Estimates for ideal, clean interfaces

Q: What does estimated r2SCAN+rVV10 give for I-42d CuAlS2(103) on P63/mmc AgCoO2(0001)?
A: The W_sep is 1.67 J/m2.